Surrogate-model predictions for known or invented materials (not simulated directly).

Calculations on Gd on Ca's site in BaCaO2 in Pnma with ML-r2SCAN with HSE06 band edges (remark: further charges may be stable; 4f levels left out) yield a (+/0) CTL above the VBM of 4.21 eV.

Calculations on Gd at the Sr position (Gd_Sr) in SrMg2S3 in P-3m1, #164 with ML-r2SCAN with HSE06 band edges (remark: further charges may be stable; 4f levels left out) yield a (+/0) CTL above the VBM of 3.28 eV.

With ML-r2SCAN with HSE06 band edges, we obtain for Al at the Be position (Al_Be) in ZnBe5N4 in R3m, #160 (remark: further charges may be stable) a (+/0) CTL above the VBM of 3.28 eV.

Calculations on a native Sb interstitial (Sb_i) in Ga4Al5Sb9 in C2, #5 with ML-r2SCAN+rVV10 with HSE06 band edges (remark: further charges may be stable) yield a (+/0) CTL above the VBM of 0.44 eV.

Calculations on S at the As position (S_As) in GeSi2As3 in C2/m, #12 with ML-DD-RSH-CAM (remark: further charges may be stable) yield a (+/0) CTL above the VBM of 1.19 eV.

Calculations on Al at the Mn position (Al_Mn) in HgMnTe2 in P-4m2, #115 with ML-DFT-HSE06 (remark: further charges may be stable) yield a (+/0) CTL above the VBM of 1.25 eV.

With ML-DFT-HSE06, we obtain for F on O's site in Ca2HfSnSi2O10 in P-1 (remark: further charges may be stable) a (+/0) CTL above the VBM of 4.92 eV.

With ML-DFT-HSE06, we obtain for Li in an interstitial position (Li_i) in CaCO3 in R3m, #160 (remark: further charges may be stable) a (+/0) CTL above the VBM of 5.13 eV.

With ML-r2SCAN with HSE06 band edges, we obtain for In at the Zn position (In_Zn) in Mg2ZnSeS2 in Cmc2_1, #36 (remark: further charges may be stable) a (+/0) CTL above the VBM of 3.17 eV.

Calculations on O at the P position (O_P) in PdP2 in C2/c, #15 with ML-DFT-HSE06 (remark: further charges may be stable) yield a (+/0) CTL above the VBM of 0.68 eV.

Calculations on Ti on the Li site (Ti_Li) in Li2Sc2TiS6 in C2/m, #12 with ML-r2SCAN+rVV10 with HSE06 band edges (remark: further charges may be stable) yield a (+/0) CTL above the VBM of 1.65 eV.

Calculations on Cu in an interstitial position (Cu_i) in RhF3 in R-3c, #167 with ML-DFT-HSE06 (remark: further charges may be stable) yield a (+/0) CTL above the VBM of 2.55 eV.

With ML-DD-RSH-CAM, we obtain for interstitial H in CuScO2 in P63/mmc (remark: further charges may be stable) a (+/0) CTL above the VBM of 1.83 eV.

Calculations on C on the Al site (C_Al) in TlAl(CO3)2 in R-3, #148 with ML-r2SCAN with HSE06 band edges (remark: further charges may be stable) yield a (+/0) CTL above the VBM of 3.31 eV.

With ML-DD-RSH-CAM, we obtain for Ca at the Er position (Ca_Er) in NaErS2 in R-3m, #166 (remark: further charges may be stable; 4f levels left out) a (+/0) CTL above the VBM of 0.42 eV.

With ML-DD-RSH-CAM, we obtain for F at the Te position (F_Te) in ZnInAlTe4 in P2/m, #10 (remark: further charges may be stable) a (+/0) CTL above the VBM of 1.03 eV.

With ML-DD-RSH-CAM, we obtain for Zr at the Sc position (Zr_Sc) in ordered Sc2Se0.5S2.5 in C2/m, #12 (remark: further charges may be stable) a (+/0) CTL above the VBM of 1.24 eV.

With ML-DFT-HSE06, we obtain for Ni on Li's site in LiCuZrSe3 in P21/m (remark: further charges may be stable) a (+/0) CTL above the VBM of 0.43 eV.

Calculations on Se on the Mg site (Se_Mg) in ordered Mg0.8Zn0.2Se in I-4, #82 with ML-r2SCAN+rVV10 with HSE06 band edges (remark: further charges may be stable) yield a (+/0) CTL above the VBM of 0.88 eV.

With ML-r2SCAN with HSE06 band edges, we obtain for As on Sn's site in Ag2ZnSnS4 in I-4 (remark: further charges may be stable) a (+/0) CTL above the VBM of 1.10 eV.

With ML-DFT-HSE06, we obtain for interstitial H in PdSeO3 in P21/m (remark: further charges may be stable) a (+/0) CTL above the VBM of 1.31 eV.

Calculations on vanadium at the Mg position in ordered MgSe0.2Te0.8 in I4/mmm, #139 with ML-r2SCAN with HSE06 band edges (remark: further charges may be stable) yield a (+/0) CTL above the VBM of 0.39 eV.

Calculations on Zr at the Y position (Zr_Y) in Y3ScTe6 in Cmc2_1, #36 with ML-DFT-HSE06 (remark: further charges may be stable) yield a (+/0) CTL above the VBM of 1.10 eV.

Calculations on Sn on In's site in InSb in P63mc with ML-DFT-HSE06 (remark: further charges may be stable) yield a (+/0) CTL above the VBM of 0.38 eV.

Calculations on the H vacancy (V_H) in Al2BiH3SF4 in P-1, #2 with ML-r2SCAN+rVV10 with HSE06 band edges (remark: further charges may be stable) yield a (+/0) CTL above the VBM of 2.47 eV.

With ML-DFT-HSE06, we obtain for interstitial H in C5H5N5O in P21/c (remark: further charges may be stable) a (+/0) CTL above the VBM of 2.38 eV.

Calculations on Pd at the Se position (Pd_Se) in BaAgSeF in P4/nmm, #129 with ML-r2SCAN with HSE06 band edges (remark: further charges may be stable) yield a (+/0) CTL above the VBM of 0.46 eV.

With ML-DFT-HSE06, we obtain for the O vacancy (V_O) in K2BaMo2O8 in C2/m, #12 (remark: further charges may be stable) a (+/0) CTL above the VBM of 3.90 eV.

Calculations on F at the Se position (F_Se) in SiSeS in P2_1/c, #14 with ML-DD-RSH-CAM (remark: further charges may be stable) yield a (+/0) CTL above the VBM of 2.08 eV.

With ML-r2SCAN with HSE06 band edges, we obtain for Fe at the Sc position (Fe_Sc) in Ba3Sc4O9 in R-3m, #166 (remark: further charges may be stable) a (+/0) CTL above the VBM of 1.19 eV.

With ML-DD-RSH-CAM, we obtain for La at the Hg position (La_Hg) in MgHg2Se3 in Imm2, #44 (remark: further charges may be stable) a (+/0) CTL above the VBM of 1.31 eV.

With ML-DFT-HSE06, we obtain for Fe at the Sn position (Fe_Sn) in MgCdSn2P4 in I-4, #82 (remark: further charges may be stable) a (+/0) CTL above the VBM of 0.01 eV.